Rh(B) alloy at 600 K by ML-DFT (r2SCAN) -> free energy of segregation to grain boundaries -1.18 eV
H in Al at 850 K by ML-DFT (r2SCAN) -> free energy of segregation to grain boundaries -0.18 eV
Al(I) alloy at 850 K by ML-DFT (r2SCAN) -> free energy of segregation to grain boundaries -1.76 eV
Al(W) alloy at 400 K by ML-DFT (r2SCAN) -> free energy of segregation to grain boundaries -0.37 eV
Y in Pt at 900 K by ML-DFT (r2SCAN) -> free energy of segregation to grain boundaries -0.66 eV
La dissolved in Co (hcp) at 700 K by ML-DFT (r2SCAN) -> free energy of segregation to grain boundaries -1.80 eV
N dissolved in Co (hcp) at 600 K by ML-DFT (r2SCAN) -> free energy of segregation to grain boundaries -0.52 eV
Ru(Sn) alloy at 600 K by ML-DFT (r2SCAN) -> free energy of segregation to grain boundaries -0.70 eV